monoclinic Sc₆Rh₅In intermetallic (P2₁/c)
functional: ML-r2SCAN
unscreened plasma frequency: 3.3 eV

tetragonal La₅MgAg₄ intermetallic (P4/mmm)
functional: ML-r2SCAN
unscreened plasma frequency: 3.8 eV